| Formula | Theory | Remark | Result |
|---|---|---|---|
| rhombohedral Y$_{6}$WO$_{12}$ (11$\bar{2}$0)/cubic ZnS (110) heterojunction | ML-r2SCAN+rVV10 with HSE06 band edges | - | valence-band offset (Y$_{6}$WO$_{12}$ minus ZnS) -0.28 eV |
| hexagonal InN (10$\bar{1}$0)/cubic Ca$_{3}$BiN (100) heterojunction | ML-r2SCAN+rVV10 with HSE06 band edges | - | valence-band offset (InN minus Ca$_{3}$BiN) -1.63 eV |
| cubic CdSe (100)/tetragonal CuAlS$_{2}$ (110) heterojunction | ML-r2SCAN+rVV10 with HSE06 band edges | - | valence-band offset (CdSe minus CuAlS$_{2}$) 0.02 eV |
| β-Ag$_{2}$MoO$_{4}$ (110)/tetragonal BaSrTi$_{2}$O$_{6}$ (110) [perovskite (100)] heterojunction | ML-r2SCAN+rVV10 with HSE06 band edges | - | valence-band offset (Ag$_{2}$MoO$_{4}$ minus BaSrTi$_{2}$O$_{6}$) 0.37 eV |
| Ruddlesden-Popper Ba$_{2}$ZrS$_{4}$ (001)/tetragonal CdZnTe$_{2}$ (112) [zincblende (110)] heterojunction | ML-r2SCAN+rVV10 with HSE06 band edges | - | valence-band offset (Ba$_{2}$ZrS$_{4}$ minus CdZnTe$_{2}$) -0.98 eV |
| tetragonal Cu$_{2}$HgGeS$_{4}$ (110)/hexagonal BN (0001) heterojunction | ML-r2SCAN+rVV10 with HSE06 band edges | - | valence-band offset (Cu$_{2}$HgGeS$_{4}$ minus BN) 0.87 eV |
| orthorhombic Ag$_{5}$SbS$_{4}$ (010)/tetragonal PrOCl (001) heterojunction | ML-r2SCAN+rVV10 with HSE06 band edges | 4f levels left out | valence-band offset (Ag$_{5}$SbS$_{4}$ minus PrOCl) 1.63 eV |
| tetragonal TlInTe$_{2}$ (110)/tetragonal ZrO$_{2}$ (100) heterojunction | ML-r2SCAN+rVV10 with HSE06 band edges | - | valence-band offset (TlInTe$_{2}$ minus ZrO$_{2}$) 2.91 eV |